| formula | symmetry | method | shear modulus [GPa] |
|---|---|---|---|
| Al2 Fe1 Ga1 O8 Zn2 | C2, monoclinic | ML-r2SCAN+U | 91 |